Machine-learning estimates, not calculations

Q: What does estimated r²SCAN+rVV10 give for P4/nmm SmSF(001) on Fm-3m AgBr(110)?
A: The work of separation per unit area is 0.71 J m-2.

Task: estimate the estimated r²SCAN+rVV10 result for Nb2O5 (001) on a GdVO4 (100) substrate.
Answer: work of separation per unit area 1.33 J m-2

Task: estimate the estimated r²SCAN+rVV10 result for Ag (110) on a hexagonal C (0001) substrate.
Answer: work of separation per unit area 0.47 J m-2

Task: estimate the estimated r²SCAN+rVV10 result for AgInSe2 (101) on a NaI (110) substrate.
Answer: work of separation per unit area 0.29 J m-2

Q: What does estimated r²SCAN+rVV10 give for Pt (110) on a hexagonal MoS2 (0001) substrate (remark: this method failed a lab check: work of separation)?
A: The work of separation per unit area is 1.74 J m-2.

Task: estimate the estimated r²SCAN+rVV10 result for bcc W (111) on an Al (111) substrate.
Answer: work of separation per unit area 4.28 J m-2

Q: What does estimated r²SCAN+rVV10 give for W5Si3 (100) on a V (100) substrate?
A: The work of separation per unit area is 3.9 J m-2.

Q: What does estimated r²SCAN+rVV10 give for CdSiAs2 (110) on a ZnGeAs2 (110) substrate?
A: The work of separation per unit area is 1.5 J m-2.

Task: estimate the estimated r²SCAN+rVV10 result for KMgF3 (110) on an AgCoO2 (10-10) substrate.
Answer: work of separation per unit area 0.62 J m-2

Task: estimate the estimated r²SCAN+rVV10 result for W2B (211) on a Sc2Te3 (001) substrate (remark: this method failed a lab check: work of separation).
Answer: work of separation per unit area 1.71 J m-2

Q: What does estimated r²SCAN+rVV10 give for Hf5Ge3 (0001) on a hexagonal La (0001) substrate?
A: The work of separation per unit area is 2.45 J m-2.

Task: estimate the estimated r²SCAN+rVV10 result for Ir3Si4 (100) on an Ir (111) substrate.
Answer: work of separation per unit area 4.18 J m-2

Task: estimate the estimated r²SCAN+rVV10 result for Im-3m Na(110) on Im-3m Cs(100).
Answer: work of separation per unit area 0.23 J m-2

Q: What does estimated r²SCAN+rVV10 give for Pt (111) on a SrCaSi (100) substrate (remark: this method failed a lab check: work of separation)?
A: The work of separation per unit area is 2.35 J m-2.

Q: What does estimated r²SCAN+rVV10 give for PtS2 (0001) on a MgF2 (100) substrate?
A: The work of separation per unit area is 0.24 J m-2.

Task: estimate the estimated r²SCAN+rVV10 result for Pm-3m FeCo(110) on P63/mmc ScTe(10-10).
Answer: work of separation per unit area 1.44 J m-2

Q: What does estimated r²SCAN+rVV10 give for TiAl3 (001) on a Co2MnSi (110) substrate?
A: The work of separation per unit area is 4.06 J m-2.

Q: What does estimated r²SCAN+rVV10 give for MgGeP2 (101) on a Na3AgO2 (110) substrate?
A: The work of separation per unit area is 1.56 J m-2.

Q: What does estimated r²SCAN+rVV10 give for Ti3AlC (111) on a hexagonal La (0001) substrate?
A: The work of separation per unit area is 3.16 J m-2.

Q: What does estimated r²SCAN+rVV10 give for Nb3Si2 (100) on a Ba3As2O8 (0001) substrate (remark: this method failed a lab check: work of separation)?
A: The work of separation per unit area is 1.04 J m-2.

Task: estimate the estimated r²SCAN+rVV10 result for TmIn3 (100) on a Sr3BiN (100) substrate (remark: this method failed a lab check: work of separation).
Answer: work of separation per unit area 1.18 J m-2

Q: What does estimated r²SCAN+rVV10 give for Sn (110) on a MgSc2S4 (110) substrate (remark: this method failed a lab check: work of separation)?
A: The work of separation per unit area is 0.71 J m-2.

Task: estimate the estimated r²SCAN+rVV10 result for Mo2C (101) on a HfTe5 (010) substrate.
Answer: work of separation per unit area 1.63 J m-2

Q: What does estimated r²SCAN+rVV10 give for BiCuS2 (100) on a KLaO2 (10-14) substrate?
A: The work of separation per unit area is 0.7 J m-2.

Q: What does estimated r²SCAN+rVV10 give for HfTe2 (0001) on an YPO4 (100) substrate (remark: this method failed a lab check: work of separation)?
A: The work of separation per unit area is 0.31 J m-2.

Q: What does estimated r²SCAN+rVV10 give for Re (10-10) on an AgGaSe2 (110) substrate (remark: this method failed a lab check: work of separation)?
A: The work of separation per unit area is 2.3 J m-2.

Task: estimate the estimated r²SCAN+rVV10 result for AuSn4 (001) on an InGaO3 (0001) substrate (remark: this method failed a lab check: work of separation).
Answer: work of separation per unit area 0.91 J m-2

Q: What does estimated r²SCAN+rVV10 give for TaSe3 (10-1) on a WP2 (010) substrate?
A: The work of separation per unit area is 0.26 J m-2.

Q: What does estimated r²SCAN+rVV10 give for HfTe3 (001) on a Ge (110) substrate (remark: this method failed a lab check: work of separation)?
A: The work of separation per unit area is 0.61 J m-2.

Task: estimate the estimated r²SCAN+rVV10 result for P213 RuSi(100) on P-3m1 Rb2PtC2(10-10).
Answer: work of separation per unit area 0.57 J m-2

Q: What does estimated r²SCAN+rVV10 give for Mg2Si (111) on a hexagonal Si3N4 (0001) substrate?
A: The work of separation per unit area is 2.66 J m-2.

Q: What does estimated r²SCAN+rVV10 give for CoAl (111) on a Nb3S4 (10-10) substrate?
A: The work of separation per unit area is 2.65 J m-2.